Neural-network predictions for real and hypothetical materials.

We ran ML-r²SCAN with HSE06 band edges on a Nb-on-Li antisite defect in Li₇NbO₆ (No. 8) (remark: further charges may be stable) and found that its transition level above valence band (+1/0) is 4.19 eV. When the Al₀.₁₈₇₅In₀.₈₁₂₅Sb/Mg₀.₂₅Cd₀.₇₅Te interface on In₀.₈₁₂₅Al₀.₁₈₇₅Sb(001) is calculated with ML-HSE06+SOC (remark: this method failed a lab check), the electron barrier from the first layer into the second is 0.43 eV. We ran ML-r²SCAN+rVV10 on a-As–Te–Se–S (26 at.% As, 32 at.% Te, 19 at.% Se and 23 at.% S) (remark: a learned potential made the glass) and found that its density is 4.51 g/cm³. We ran ML-r²SCAN+rVV10 on VN(100)/BiOCl monolayer and found that its unrelaxed work of separation is 0.42 J/m².